Compound; Symmetry; Theory; Work function [eV]
Ac5O (1 1 1) surface; C2/c, No. 15; ML-r²SCAN; 2.73
TcV3 (0 0 1) surface; Pmma, No. 51; ML-r²SCAN; 4.73